Surrogate-model predictions

Calculations on Nb in interstitial configuration, q = +1 in Al2O3 (corundum) with ML-predicted r2SCAN yield a migration barrier of 2.95 eV.
With ML-HSE06, we obtain for substitutional Zn on the Si sublattice diffusing with a Si vacancy carrying total charge +2 in SiC (4H) a long-range migration barrier of 4.7 eV.